At the ML-r2SCAN with HSE06 band edges level, ScIr/SiGe(100) (remark: this method failed a lab check) shows an n-type SBH of 0.40 eV.

According to ML-r2SCAN with HSE06 band edges, ZrMo2/Si(111), with S segregated at the interface (remark: this method failed a lab check) has an n-type SBH of 0.37 eV.

According to ML-r2SCAN with HSE06 band edges, V3Ir/CdZnTe2(001) (remark: this method failed a lab check) has an n-type SBH of 0.93 eV.

According to ML-r2SCAN with HSE06 band edges, Pt3Pb/GaAs(110) (remark: this method failed a lab check) has an n-type SBH of 0.73 eV.

At the ML-r2SCAN with HSE06 band edges level, HfB2/O-terminated diamond(110) (remark: this method failed a lab check) shows an n-type SBH of 3.35 eV.

According to ML-r2SCAN with HSE06 band edges, PtSn2 on InAlAs2(001) (remark: this method failed a lab check) has an n-type SBH of 0.66 eV.

At the ML-r2SCAN with HSE06 band edges level, NbO/SiGe(110) (remark: this method failed a lab check) shows an n-type SBH of 0.73 eV.

At the ML-r2SCAN with HSE06 band edges level, VCo2Ga/AlGaN2(000-1) (remark: this method failed a lab check) shows an n-type SBH of 1.83 eV.